Estimated by a model fitted to DFT

- Imm2 Cu2SnTe3(101) on Cmcm ZrSi(010): estimated r2SCAN+rVV10 work of separation 1.21 J/m²
- Ce(001) on top of PbO(001) (litharge type): estimated r2SCAN+rVV10 (remark: this method failed a lab check: a work of adhesion's change between two substrates) work of separation 0.69 J/m²